A fitted model's guesses for possibly hypothetical materials (not first-principles results).

[ML-r²SCAN+rVV10 with HSE06 band edges] Rb2Se (111)/Zn2PN3 (100) junction: valence offset (film less substrate) = 0.29 eV
[ML-r²SCAN+rVV10 with HSE06 band edges] Pmc21 AlGaN2(010) [wurtzite (10-10)] on I-42d CuGaSe2(101): valence offset (film less substrate) = -1.54 eV
[ML-r²SCAN+rVV10] AlCd2BPb4SeS8 (P-1): shear modulus = 15.5 GPa
[ML-r²SCAN+U] RbNdRe2W5O24 (R-3m), at 300 K: isotopically pure lattice thermal conductivity = 0.96 W/(m K)
[ML-DD-RSH-CAM] cubic BaSrGaSbO6 (F-43m, cubic), Ba-on-Sr antisite (remark: further charges may be stable): transition level above valence band (0/-1) = 4.45 eV
[ML-HSE06 with spin-orbit coupling] orthorhombic Ba3Bi2O (Cmcm, orthorhombic): predicted band gap = 0.00 eV
[ML-revTPSS] monoclinic Y2VB3 (C2/m, monoclinic): predicted band gap = 0.00 eV
[ML-DFT-r2SCAN] tetragonal Hf(P2S6)2 (I41/a, tetragonal), neutral vacant S site, S-rich limit: formation energy = 0.83 eV
[ML-DFT-r2SCAN] hexagonal Sc2GeP (P63/mmc, hexagonal), (20-21) face: surface energy = 1.06 J/m2
[ML-DFT-HSE06] monoclinic ordered Ag2Te2Se2.25S0.75 (P2/m, monoclinic): predicted band gap = 0.00 eV
[ML-r²SCAN+rVV10] orthorhombic Ag2Te3 (Fdd2, orthorhombic): predicted band gap = 0.00 eV
[ML-DFT-r2SCAN] rhombohedral TiVWCo9 (R3m, rhombohedral), (10-17) face: work function = 4.74 eV